{"compound": "tetragonal CuF2Mg2O2", "space_group": "I4/mmm", "method": "ML-DFT-HSE06", "optical dielectric constant": 3.07}